Hg₂Hf₃O₈(001) surface (C2/m); ML-r2SCAN; valence band maximum below the vacuum level: 6.86 eV
K₂PtS₂ (Immm); ML-HSE06+D3 (remark: without LO-TO splitting); ω_max(Γ): 349 cm-1
Ti₁₂Ga₃Sb(112) surface (Pmmm); ML-r2SCAN; E_ads of NH₂ (r2SCAN): -2.11 eV
BiAsS₃ (P-1), Cl substitutional on S, in the growth limit that most favours this defect; ML-r²SCAN with HSE06 band edges (remark: further charges may be stable); defect formation energy at mid-gap: 0.33 eV